ML-DFT-r2SCAN gives non-crystalline Hf-Ge (23 at.% Ge, balance Hf) (remark: a learned potential made the glass) a static dielectric constant ε$_{0}$ of 18.2.

ML-DFT-r2SCAN predicts that tantalum bismuth germanium oxide glass (Ta$_{0.62}$Bi$_{0.36}$Ge$_{0.02}$O$_{2.13}$) (remark: a learned potential made the glass) has a static dielectric constant ε$_{0}$ of 23.3.

ML-DFT-r2SCAN predicts that titanium lanthanum germanium tantalum oxide glass (Ti$_{0.72}$La$_{0.17}$Ge$_{0.07}$Ta$_{0.04}$O$_{1.935}$) (remark: a learned potential made the glass) has a static dielectric constant ε$_{0}$ of 26.8.

ML-DFT-r2SCAN gives indium germanium titanium oxide glass (In$_{0.48}$Ge$_{0.29}$Ti$_{0.23}$O$_{1.76}$) (remark: a learned potential made the glass) a static dielectric constant ε$_{0}$ of 15.2.